Values estimated by a neural network for materials that may not exist (not first-principles results):

Q: What does ML-r2SCAN+rVV10 give for melt-quenched amorphous Si₀.₈P₀.₁₃Na₀.₀₅Ba₀.₀₂O₁.₉₇ (remark: a learned potential made the glass)?
A: The density (d) is 2.34 g cm⁻³.

Q: What does ML-PBEsol + spin-orbit coupling give for orthorhombic Ta₃Os₂Pd₃ (Aea2, No. 41)?
A: The room-temperature resistivity is 54 micro-ohm cm.

Q: What does ML-r2SCAN with HSE06 band edges give for an Er dopant on a Sc site in monoclinic ScVO₄ (P2/c, No. 13) (defect formation energy minimized over growth conditions) (remark: further charges may be stable)?
A: The energy of defect formation with the Fermi level at the gap centre is 0.52 eV.

Task: estimate the ML-DFT-r2SCAN result for melt-quenched amorphous Al₀.₅₈Mg₀.₄₂O₁.₂₉ (remark: a learned potential made the glass).
Answer: formation energy per atom -3.00 eV/atom

Q: What does ML-r2SCAN+rVV10 give for Ti(0001) on W5Si3(101) (W5Si3 structure) (remark: this method failed a lab check)?
A: The work of separation is 4.93 J/m².

Task: estimate the ML-r2SCAN+rVV10 result for a CoSb₃ (110) [Im3̄]/MgSiAs₂ (101) [I4̄2d] junction (remark: this method failed a lab check).
Answer: work of separation 1.34 J/m²

Q: What does ML-r2SCAN+rVV10 with HSE06 band edges give for Fd-3m MgSc2S4(110) on P21/c HfO2(11-1)?
A: The VBO (MgSc₂S₄ relative to HfO₂) is 1.65 eV.

Q: What does ML-DFT-r2SCAN give for a dilute Ba impurity in hexagonal Zn (P6/mmm, No. 191)?
A: The heat of solution ΔH_sol from the pure element is 2.02 eV.

Task: estimate the ML-DFT-r2SCAN result for a dilute Y impurity in cubic Sc (Im3̄m, No. 229).
Answer: heat of solution ΔH_sol from the pure element 0.57 eV

Q: What does ML-RPBE give for the (100) face of tetragonal FeNiAu₂ (P4mm, No. 99)?
A: The adsorption energy of atomic hydrogen at the GGA-RPBE level is -0.15 eV.

Q: What does ML-DFT-r2SCAN give for tetragonal TiNi₆Be₂Ga₃ (P4mm, No. 99)?
A: The E_form is -0.41 eV/atom.

Q: What does ML-DD-RSH-CAM give for a P-on-Nd antisite defect in cubic NdP (F4̄3m, No. 216) (remark: further charges may be stable; 4f levels left out)?
A: The charge-state transition level (+1/0) referenced to the VBM is 1.12 eV.

Q: What does ML-DFT-r2SCAN give for the (011) surface of Cr3Ir7 (Amm2)?
A: The workfunction is 4.67 eV.

Task: estimate the ML-r2SCAN with HSE06 band edges result for the Cr self-interstitial in orthorhombic CrPO₄ (Pnma, No. 62) (remark: further charges may be stable).
Answer: charge-state transition level (0/-1) referenced to the VBM 3.90 eV

Q: What does ML-RPBE give for the (001) face of monoclinic Y₄Pt₉Al₂₄ (C2/m, No. 12)?
A: The adsorption energy of atomic hydrogen at the GGA-RPBE level is -0.35 eV.

Task: estimate the ML-DFT-r2SCAN result for a La₅Si₃/AlN (101̄0) Schottky contact.
Answer: interface energy E_int 1.39 J/m²

Task: estimate the ML-r2SCAN+rVV10 result for tetragonal CaBi₂Cu₂O₄Te₂ (I4/mmm, No. 139).
Answer: E_form -1.23 eV/atom

Q: What does ML-HSE06 + spin-orbit coupling give for In0.375Ga0.625As0.25P0.75/In0.6875Ga0.3125P on In0.8125Al0.1875P(001) (remark: this method failed a lab check)?
A: The CBO (In₀.₆₈₇₅Ga₀.₃₁₂₅P relative to In₀.₃₇₅Ga₀.₆₂₅As₀.₂₅P₀.₇₅) is -0.03 eV.

Q: What does ML-r2SCAN+rVV10 give for SmAgUO5 (P21/c) (at 300 K)?
A: The isotopically pure lattice thermal conductivity is 2.05 W m⁻¹ K⁻¹.

Task: estimate the ML-r2SCAN+rVV10 with HSE06 band edges result for a film of LiI (100) [Fm3̄m] on BaTiO₃ (110) [P4mm].
Answer: VBO (LiI relative to BaTiO₃) 1.58 eV

Task: estimate the ML-DFT-r2SCAN result for a W₃Fe gate on ZrO₂, interfacial oxygen 2 nm⁻² (remark: a learned potential made the glass; this method failed a lab check).
Answer: effective metal work function 4.16 eV

Task: estimate the ML-r2SCAN with HSE06's shift result for melt-quenched amorphous As₄₅Zn₅₅ (remark: a learned potential made the glass; this method failed a lab check).
Answer: estimated Tauc bandgap Eg 1.19 eV

Q: What does ML-DFT-r2SCAN give for orthorhombic EuAl₃AmO₇ (Cmm2, No. 35)?
A: The incompressibility is 126 GPa.

Task: estimate the ML-DFT-PBEsol result for cubic Ti₃Al₄Ag (Pm3̄m, No. 221).
Answer: E_form -0.31 eV/atom